A fitted model's guesses for known or invented materials (not simulated directly).

With ML-r2SCAN shifted to the HSE06 gap, we obtain for tetragonal BaNiF5 in No. 123 a n_c(589 nm) of 1.72.